Approximate values from a learned model for known or invented materials (not calculations)

With ML-r²SCAN+rVV10, we obtain for TmNaTe2 [#113] a Debye temp. of 207 K.

With ML-r²SCAN, we obtain for Al2(SeS4)3 [#148] a vibrational free energy at 1000 K of -333 meV per atom.